Q: What does ML-r²SCAN give for CoPdPt (Cmcm, orthorhombic)?
A: The volume-specific absorption cross-section σ_abs/V of a small sphere in H₂O (700–1350 nm) is 3.0 μm²/μm³.

Q: What does ML-r²SCAN give for Sc3Cu2 (P4/mbm)?
A: The volume-specific absorption cross-section σ_abs/V of a small sphere in H₂O (700–1350 nm) is 5.1 μm²/μm³.

Q: What does ML-r²SCAN give for PdLa3Ag12 (P4/mmm, tetragonal)?
A: The volume-specific absorption cross-section σ_abs/V of a small sphere in H₂O (700–1350 nm) is 5.3 μm²/μm³.

Task: estimate the ML-r²SCAN result for Ca2YSnO6 (P-1, triclinic).
Answer: volume-specific absorption cross-section σ_abs/V of a small sphere in H₂O (700–1350 nm) 8.3 μm²/μm³